Machine-learning estimates, not calculations

estimated HSE06 predicts that the beryllium interstitial next to the fluorine interstitial (Be_i–F_i) in monoclinic zirconia has a binding energy for (Be_i–F_i)• from Be_i•• + F_i′ (positive means attraction) of 0.9 eV.
ML-estimated HSE06 gives silicon-site tin next to the sodium interstitial (Sn_Si–Na_i) in beta-silicon nitride a binding energy for Fermi level at the conduction band minimum (positive means attraction) of 0.3 eV.